Machine-learning estimates, not calculations

At the surrogate r2SCAN level, B on interstitial sites, q = +3 in Si (diamond-cubic) shows a long-range migration barrier of 0.45 eV.
According to surrogate HSE06, Co on interstitial sites with charge -1 in HfO2 (Pca21) (polar orthorhombic) has a migration barrier of 1.24 eV.
According to ML-predicted HSE06, a complex of a Cu_i interstitial and an extra, interstitial K atom in α-quartz SiO2 (remark: shallow levels aren't counted) has a transition level below conduction band (+3/+2) of 6.84 eV.
At the ML-estimated HSE06 level, substitutional Be on the Si sublattice paired with N substituting for C in 3C-SiC shows a fixed-charge binding energy (q = 0) of 1.17 eV.
At the ML-predicted r2SCAN level, Re_int(+1) in ZrO2 (tetragonal) shows a hopping barrier for long-range diffusion of 2.27 eV.
According to ML-estimated HSE06, C substituting for S next to Te at a site normally held by S in 2H-WS2 (P63/mmc) has a binding energy (positive if they attract) (C_S(-2) + Te_S(0) → C_S–Te_S(-2)) of 0.25 eV.
At the ML-predicted HSE06 level, substitutional Fe on the Ti site with Y at a site normally held by Ti as its nearest neighbour in anatase TiO2 (I41/amd) (remark: shallow levels aren't counted) shows a +2/+1 level, VBM-referenced of 0.75 eV.
At the ML-HSE06 level, Ge in place of one Al atom paired with substitutional Te on the O sublattice in α-Al2O3 (remark: shallow levels aren't counted) shows a +5/+4 level relative to the VBM of 0.08 eV.
At the estimated HSE06 level, the 1NN complex of a single O vacancy with the Mo_Sn substitutional defect in rutile SnO2 shows a binding energy (positive if they attract) (Fermi level at mid-gap) of -1.18 eV.
At the ML-HSE06 level, an empty N lattice site and Cu at a site normally held by Si side by side in sinoite (Si2N2O) (remark: shallow levels aren't counted) shows a -2/-3 transition level relative to the CBM (downward) of 0.64 eV.
At the estimated HSE06 level, interstitial F next to interstitial F in cuprite Cu2O (remark: shallow levels aren't counted) shows a position of the 0/-2 level above the VBM of 1.21 eV.
At the estimated r2SCAN level, the +3 state of interstitial Zr atoms in CdTe (zinc-blende) shows an energy barrier for diffusion (excluding formation) of 1.3 eV.
At the ML-r2SCAN level, vacancy-mediated Mn_In (V_In partner) with charge -2 in InP (zinc-blende) shows a rate-limiting migration barrier of 1.84 eV.
According to surrogate r2SCAN, Pt migration by the vacancy mechanism in TiSi2 (Fddd) (C54, on Si's site, paired with a vacancy of Si) has a long-range migration barrier of 1.37 eV.
According to ML-predicted r2SCAN, the Ni interstitial [+4] in In2O3 (Ia-3) (bixbyite) has a migration barrier of 1.52 eV.
According to ML-predicted HSE06, the nearest-neighbour configuration of one Re atom in place of a host W atom and the Ca-on-W substitution in 2H-WSe2 (remark: shallow levels aren't counted) has a transition level above valence band (-2/-3) of 1.44 eV.
According to surrogate HSE06, K on Ga's site next to K on Ga's site in monoclinic Ga2O3 has a binding energy (attraction positive) for K_Ga(-2) + K_Ga(-1) → K_Ga–K_Ga(-3) of 0.28 eV.
At the ML-predicted HSE06 level, the Fe_Al-Fe_i complex in wurtzite AlN (P63mc) shows a binding energy of the pair in charge state -1 of 0.75 eV.
According to ML-HSE06, F at a N site paired with Lu in place of one Ga atom in wurtzite GaN (P63mc) has a binding energy (positive if they attract) (Fermi level at the valence band's top) of 0.43 eV.
At the estimated r2SCAN level, interstitial Se atoms carrying total charge +2 in cubic BN shows a migration barrier of 2.95 eV.
According to ML-predicted r2SCAN, the Te interstitial [0] in Ge (Fd-3m) (diamond-cubic) has a migration energy of 1.29 eV.
At the surrogate HSE06 level, Y on the Mo site next to a missing S atom in molybdenite (MoS2) (P63/mmc) shows a neutral binding energy of 0.61 eV.
At the ML-estimated HSE06 level, a nearest-neighbor pair of a La_i interstitial and Cd on the Al site in rhombohedral LaAlO3 (remark: shallow levels aren't counted) shows a +1/0 level, VBM-referenced of 4.78 eV.
At the estimated r2SCAN level, S migration by the interstitial mechanism in Y2O3 (Ia-3) (bixbyite, charge -2) shows a migration barrier of 1.7 eV.